Machine-learning estimates for known or invented materials

ML-r²SCAN run on Al16Ga9Sb3Mo6Ir2 (space group Pnma) finished: intraband plasma frequency = 1.79 eV
ML-r²SCAN run on CaCuZn (space group Pnma) finished: intraband plasma frequency = 4.73 eV
ML-r²SCAN run on Li2CoN2 (space group Ibam) finished: intraband plasma frequency = 1.79 eV
ML-r²SCAN run on Hf3Al2GaBN5 (space group P4/mmm) finished: intraband plasma frequency = 4.80 eV
ML-r²SCAN run on La4GeSbTe2 (space group I4132) finished: intraband plasma frequency = 2.67 eV
ML-r²SCAN run on Hf4NiAuP2 (space group Pm) finished: intraband plasma frequency = 3.17 eV
ML-r²SCAN run on Mg12Zr3Cr8In (space group P4/mmm) finished: intraband plasma frequency = 2.69 eV
ML-r²SCAN run on PdPtZn3In2 (space group P63/mmc) finished: intraband plasma frequency = 6.38 eV
ML-r²SCAN run on Pd6Ga2B (space group Fm-3m) finished: intraband plasma frequency = 3.90 eV
ML-r²SCAN run on ZrZnInAl (space group P4mm) finished: intraband plasma frequency = 4.91 eV
ML-r²SCAN run on La2YNiZr2Sn3 (space group Amm2) finished: intraband plasma frequency = 1.84 eV
ML-r²SCAN run on Mg2Rh4SnBi (space group P-3m1) finished: intraband plasma frequency = 4.35 eV
ML-r²SCAN run on Mn2Co5SiB2 (space group P4/mbm) finished: intraband plasma frequency = 2.63 eV
ML-r²SCAN run on Rh2ZrSn (space group Pmmn) finished: intraband plasma frequency = 3.57 eV
ML-r²SCAN run on MnAu4Al3 (space group R-3m) finished: intraband plasma frequency = 6.42 eV
ML-r²SCAN run on TcFe3Si8 (space group P4/mmm) finished: intraband plasma frequency = 2.87 eV